Machine-learning estimates, not calculations

When Cl migration by the interstitial mechanism in ZrO2 (P42/nmc) (tetragonal, charge +3) is calculated with ML-HSE06, the migration barrier is 1.9 eV. When the Si–vacancy pair moving on the As sublattice in aluminum arsenide (charge state 0) is calculated with estimated r2SCAN, the migration barrier is 2.58 eV. We ran ML-predicted r2SCAN on Ta migration by the vacancy mechanism in SiC (P63mc) (4H, on Si's site, paired with a vacancy of Si, charge 0) and found that its migration barrier is 4.94 eV. When interstitial Mn diffusion in bixbyite yttrium oxide (Ia-3) (charge state 0) is calculated with surrogate r2SCAN, the migration barrier is 0.79 eV. When Zr migration by the interstitial mechanism in CdTe (F-43m) (zinc-blende, charge +1) is calculated with ML-HSE06, the migration barrier is 1.33 eV. We ran surrogate r2SCAN on interstitial Hf diffusion in rhombohedral lithium tantalate (R3c) (charge state +2) and found that its migration barrier is 2.02 eV. We ran estimated r2SCAN on Ge migration by the interstitial mechanism in SnO (P4/nmm) (tetragonal, charge +4) and found that its migration barrier is 1.18 eV. We ran ML-HSE06 on interstitial Pd diffusion in fluorite-type calcium fluoride (Fm-3m) (charge state +1) and found that its migration barrier is 1.78 eV. When interstitial Sb diffusion in diamond-cubic carbon (Fd-3m) (charge state +1) is calculated with ML-estimated HSE06, the migration barrier is 5.82 eV. When Ge migration by the interstitial mechanism in TiO2 (P42/mnm) (rutile, charge +2) is calculated with estimated r2SCAN, the migration barrier is 0.8 eV. When Re migration by the vacancy mechanism in Al2O3 (R-3c) (corundum, on Al's site, paired with a vacancy of Al, charge -1) is calculated with surrogate r2SCAN, the migration barrier is 3.32 eV. We ran ML-estimated r2SCAN on In migration by the vacancy mechanism in Pt (Fm-3m) (fcc, on Pt's site, paired with a vacancy of Pt) and found that its migration barrier is 1.62 eV. When F migration by the interstitial mechanism in SiO2 (P3221) (α-quartz, charge +1) is calculated with ML-HSE06, the migration barrier is 1.6 eV. When the Zr–vacancy pair moving on the Zn sublattice in zinc oxide (charge state -2) is calculated with ML-estimated r2SCAN, the migration barrier is 1.36 eV. We ran surrogate r2SCAN on Cl migration by the interstitial mechanism in In2O3 (Ia-3) (bixbyite, charge +3) and found that its migration barrier is 1.55 eV. We ran ML-estimated r2SCAN on interstitial S diffusion in garnet YAG (Ia-3d) (charge state +2) and found that its migration barrier is 1.23 eV. We ran surrogate r2SCAN on interstitial Al diffusion in silicon (charge state 0) and found that its migration barrier is 1.34 eV. We ran ML-predicted r2SCAN on the Se–vacancy pair moving on the N sublattice in titanium nitride and found that its migration barrier is 3.67 eV. When Br migration by the vacancy mechanism in GaP (F-43m) (zinc-blende, on P's site, paired with a vacancy of P, charge +3) is calculated with ML-HSE06, the migration barrier is 2.71 eV.